Calculated results with some random noise added

periclase (MgO), defect pair of Sc at the Mg position and B at the Mg position | approximate DFT-HSE06 | binding energy E<sub>b</sub> (Fermi level in the middle of the gap, energy cost of separating the pair): 0.32 eV
polar orthorhombic HfO<sub>2</sub> in #29, defect pair of Ti at the Hf position and Si at the Hf position | approximate DFT-HSE06 | transition level ε(+1/0) measured down from the CBM: 5.13 eV
HfSiO4 in I41/amd, Al on Si's site next to a vacancy of O | approximate DFT-HSE06 | transition level ε(+1/0) measured from the VBM: 4.35 eV
ordered Hf<sub>0.5</sub>Zr<sub>0.5</sub>O<sub>2</sub> in #7, defect pair of Y at the Hf position and La at the Hf position, chemically ordered alloy | approximate DFT-HSE06 | binding energy E<sub>b</sub> (neutral pair from neutral constituents, energy cost of separating the pair): 1.2 eV